NiGeO₃ (R-3, no. 148), (10-14) surface plane by ML-r2SCAN+U -> azimuthally averaged tensile surface stress 2.5 N/m
La₅Rh₂ (C2/c, no. 15), (100) surface plane by ML-r²SCAN -> azimuthally averaged tensile surface stress 0.7 N/m